Machine-learning estimates, not calculations

| formula | system | functional | remark | result |
|---|---|---|---|---|
| wurtzite ZnO | +3 state of Fe interstitial | ML-r2SCAN | - | rate-limiting migration barrier 0.92 eV |
| bulk 2H-MoS2 | F on S's site next to interstitial Li | ML-estimated HSE06 | shallow levels aren't counted | charge transition level (+2/+1) below the conduction band minimum 1.29 eV |